# ML estimates for possibly hypothetical materials

FrLaSiSe4 in P2_1 by ML-r²SCAN+rVV10 => vibrational free energy (600 K) -206 meV/atom
SiPS3 in P63/mmc by ML-r²SCAN+rVV10 => vibrational free energy (600 K) -90 meV/atom
FrEuBr3 in Cm by ML-r²SCAN+rVV10 => vibrational free energy (600 K) -296 meV/atom
TlZrF5 in Fdd2 by ML-r²SCAN => vibrational free energy (600 K) -133 meV/atom